Q: What does ML-r²SCAN give for a neutral missing N atom in Li2Mg2Zr3N6 (R-3m, no. 166) (N-rich)?
A: The formation energy is 3.69 eV.

Q: What does ML-r²SCAN+rVV10 give for a neutral Cu vacancy in HfCu4Ag (F-43m) (Cu-rich)?
A: The formation energy is 1.33 eV.

Q: What does ML-r²SCAN+rVV10 give for a neutral missing O atom in Sr27P12C14O5 (Fmm2, no. 42) (O-rich)?
A: The formation energy is 6.43 eV.

Q: What does ML-r²SCAN+rVV10 give for a neutral missing Te atom in Ag2HgGeTeS3 (Cm, no. 8) (Te-rich)?
A: The formation energy is 1.25 eV.

Task: estimate the ML-r²SCAN result for a neutral missing O atom in SrLaAgO4 (I4mm, no. 107) (O-rich).
Answer: formation energy 1.12 eV

Q: What does ML-HSE06+D3 give for a neutral missing S atom in CoRh5S8 (F-43m, no. 216) (S-rich)?
A: The formation energy is 2.46 eV.

Task: estimate the ML-r²SCAN+rVV10 result for a neutral missing S atom in TlLa3Hf5Se3S10 (C2/m, no. 12) (S-rich).
Answer: formation energy 4.53 eV

Task: estimate the ML-r²SCAN result for a neutral missing Pd atom in ZrPdAs (Pnma, no. 62) (Pd-rich).
Answer: formation energy 0.91 eV

Task: estimate the ML-r²SCAN result for a neutral Co vacancy in Ba2Co2Al (Fdd2) (Co-rich).
Answer: formation energy 0.13 eV

Task: estimate the ML-r²SCAN result for a neutral missing O atom in LaNiO3 (R-3c, no. 167) (O-rich).
Answer: formation energy 2.23 eV

Q: What does ML-r²SCAN+rVV10 give for a neutral missing Ge atom in GeS2 (P21/c, no. 14) (Ge-rich)?
A: The formation energy is 2.41 eV.

Task: estimate the ML-r²SCAN result for a neutral missing O atom in MnGaScO4 (P4122, no. 91) (O-rich).
Answer: formation energy 5.11 eV

Task: estimate the ML-r²SCAN+rVV10 result for a neutral missing Te atom in HgMg2Te3 (Cc, no. 9) (Te-rich).
Answer: formation energy 2.25 eV

Task: estimate the ML-r²SCAN result for a neutral missing O atom in Sr16Ru15O48 (P-1, no. 2) (O-rich).
Answer: formation energy 3.00 eV

Q: What does ML-r²SCAN+rVV10 give for a neutral missing Cd atom in BeCd3Te4 (I-42m, no. 121) (Cd-rich)?
A: The formation energy is 2.67 eV.

Task: estimate the ML-r²SCAN result for a neutral O vacancy in Sr2BiAlO6 (Fm-3m) (O-rich).
Answer: formation energy 1.73 eV